Properties predicted by machine learning for real and hypothetical materials.

stack of two Ta monolayers; ML-r2SCAN+rVV10 (remark: this method failed a lab check); separation work 0.399 J/m2
Ta0.8W0.2O2.6 glass; ML-r2SCAN+rVV10 (remark: a learned potential made the glass); density ρ 6.94 g cm⁻³
C2/m Al2O3 (100) covered by Pnnm FeAs2 (010); ML-r2SCAN+rVV10 with HSE06 band edges; valence band offset Ev(FeAs2) − Ev(Al2O3) 1.75 eV
tetragonal CsNaTe [P4/nmm, tetragonal], Ca_Na defect; ML-r2SCAN+rVV10 with HSE06 band edges (remark: further charges may be stable); (+/0) CTL above the VBM 2.89 eV